| crystal | space group | system | method | remark | result |
|---|---|---|---|---|---|
| In4As3P | I-42m | (100) surface | ML-r²SCAN | - | specific surface energy 0.66 J m⁻² |
| Ba2YCoO5 | P2_1/c | - | ML-r2SCAN+U | without LO-TO splitting | maximum zone-center phonon frequency (no LO-TO splitting) 706 cm⁻¹ |
| Cu2ZnZrS4 | I-42m | neutral S-site vacancy, S-rich conditions | ML-r2SCAN+rVV10 | - | formation energy 3.74 eV |
| Co3Pb on amorphous SiO2 | - | - | ML-r²SCAN | a learned potential made the glass; this method failed a lab check | effective metal work function 4.11 eV |
| In0.1875Al0.25Ga0.5625N/Al0.5Ga0.5N on AlN(0001) | - | - | ML-HSE06+SOC | this method failed a lab check | valence band offset Ev(In0.1875Al0.25Ga0.5625N) − Ev(Al0.5Ga0.5N) 0.52 eV |
| LaZr2Ga3 | P6/mmm | (11-20) facet | ML-r²SCAN | - | specific surface energy 1.39 J m⁻² |
| RaSn2F6 | P-31m | - | ML-r2SCAN+U | - | effective mass of holes 2.37 m₀ |
| Ba7Cl2F12 | P-6 | - | ML-r2SCAN, quasi-harmonic to first order | - | r²SCAN orientation-averaged coefficient of linear thermal expansion at 300 K 22.0 ×10⁻⁶ K⁻¹ |
| MnNi9Zn2 | P4/mmm | - | ML-r²SCAN | - | estimated bandgap energy 0.00 eV |
| Na8Si6N4O21 | Pnnm | - | ML-r²SCAN | - | B0 49.5 GPa |
| Mg2Sc2Se5 | P-1 | - | ML-r2SCAN+rVV10 | - | B0 60 GPa |
| interface between Fe(110) and bismite-type Bi2O3(010) | - | - | ML-r2SCAN+rVV10 with HSE06 band edges | - | φBn 1.07 eV |
| YCu2ScO2Se2 | P4mm | O vacancy | ML-HSE06 | further charges may be stable | transition level ε(0/1+) measured from the VBM 1.28 eV |
| amorphous Hf56La29Ba15 oxynitride with 41% N | - | - | ML-r2SCAN+rVV10 | a learned potential made the glass | Young's modulus (Y) 93 GPa |
| Sn2Bi2O7 | C2/c | N incorporated on the O sublattice | an ML model of the study of a defect (r2SCAN+rVV10, against HSE06's band edges, with one trapped carrier's self-interaction removed) | further charges may be stable | defect formation energy (DFE) with EF at the center of the band gap, under defect-favoring growth conditions 2.87 eV |
| ScTiAlZn7SnO21 | Cmm2 | (0 1 0) facet, from the bulk band edges | ML-r²SCAN | - | ionization potential (IP) 6.34 eV |
| melt-quenched amorphous ZnO-Al2O3-ZrO2-SnO2 (25.4 mol% ZrO2, 15.6 mol% Al2O3 and 12.7 mol% SnO2, balance ZnO) | - | - | ML-r²SCAN | a learned potential made the glass | static k value 14.5 |
| β-Al0.5In0.5GaO3/β-Al0.5In0.25Ga1.25O3 on β-Al1.25In0.5Ga0.25O3(001) | - | - | an ML model of a dielectric-dependent hybrid+SOC | this method failed a lab check | valence band offset Ev(β-Al0.5In0.5GaO3) − Ev(β-Al0.5In0.25Ga1.25O3) 0.13 eV |
| melt-quenched amorphous Se63Ge30As7 | - | - | ML-r2SCAN+D3 | a learned potential made the glass | estimated band gap excluding tail states 1.64 eV |
| a-ZrO2/crystalline BeWN2 interface | - | - | ML-r²SCAN | a learned potential made the glass | work of separation with slabs frozen at the interface geometry 2.82 J m⁻² |
| Co3Ir2 | R-3m | (01-11) facet | ML-RPBE | - | ΔE_H (RPBE) -0.41 eV |
| Ca2PN3 | Cmce | (0 1 0) facet, from the bulk band edges | ML-r²SCAN | - | ionization potential (IP) 2.34 eV |
| MgAu(111)/CeO2(111) stack | - | - | ML-r2SCAN+rVV10 with HSE06 band edges | this method failed a lab check | φBn 0.73 eV |
| HgGa12O19 | P6_3mc | absolute temperature 300 K | ML-r²SCAN | - | lattice thermal conductivity κ_pure of isotopically pure material 3.6 W m⁻¹ K⁻¹ |